Machine-learning estimates, not calculations

According to ML-predicted r2SCAN+rVV10, P63/mmc Ti3AlC2(0001) on P-31m BaSb2O6(10-11) (remark: this method failed a lab check: work of separation) has a work of separation (WoS) of 5.4 J m-2.